# ML estimates for possibly hypothetical materials

## Dy3Tl7Zn11(001) surface (P4/nmm, No. 129)
ML-r²SCAN results
γ_surf: 0.49 J m-2

## amorphous SbTeS (atomic ratio Sb:Te:S = 14:79:7)
ML-r2SCAN+rVV10 results
remark: a learned potential made the glass
density ρ: 5.66 g/cc

## PbZrO3/KTaO3 heterostructure, pseudomorphic on PbSnO3(001)
an ML model of a dielectric-dependent hybrid + SOC results
remark: this method failed a lab check
valence band discontinuity ΔEv (positive if higher in PbZrO3): 0.78 eV

## GaZr4Te8 (P321)
ML-r²SCAN results
compression modulus: 21.9 GPa

## Cu2CdSiTe2Se2 (Fmm2), Pd on Cu's site, in the growth that favours it most
ML-r2SCAN+rVV10 with HSE06 band edges results
remark: further charges may be stable
defect formation energy E^f for a mid-gap Fermi level: 1.54 eV

## Mg3Tl6Sn3Te4Se8 (I-42m, No. 121)
ML-r2SCAN+rVV10 results
hole effective mass mh*: 0.63 m_e

## amorphous Si96Sr4 oxide
ML-HSE results
remark: a learned potential made the glass
predicted bandgap with tail states: 5.88 eV

## Nb3InAu2N6O27(10-2) surface (P2_1/m, No. 11)
ML-r2SCAN+rVV10 results
γ_surf: 0.32 J m-2